Estimated by a model fitted to DFT

monoclinic NbAs2(10-1)/face-centered cubic Ni(111) junction; ML-estimated r2SCAN+rVV10; work of separation 2.79 J/m²
tetragonal TiAl(101)/cubic Nb3Ge(111) junction; ML-estimated r2SCAN+rVV10; work of separation 3.35 J/m²
Pm-3m YZn(100) on Pm-3m FeNi3(110); ML-estimated r2SCAN+rVV10; work of separation 3.87 J/m²
P43212 Y2Ge2O7(001) on Fm-3m TmN(100); ML-estimated r2SCAN+rVV10; work of separation 1.23 J/m²
monoclinic BiO2(100)/γ-Mg2GeO4(111) junction; ML-estimated r2SCAN+rVV10; work of separation 2.07 J/m²
P63/mmc Tb(10-10) on R-3m Ti5Al2C3(0001); ML-estimated r2SCAN+rVV10; work of separation 2.8 J/m²
cubic NaCl(100)/orthorhombic La3TaO7(100) junction; ML-estimated r2SCAN+rVV10; work of separation 0.66 J/m²
cubic LaRh2(100)/orthorhombic BaNb2O6(021) junction; ML-estimated r2SCAN+rVV10 (remark: this method failed a lab check: work of separation); work of separation 1.5 J/m²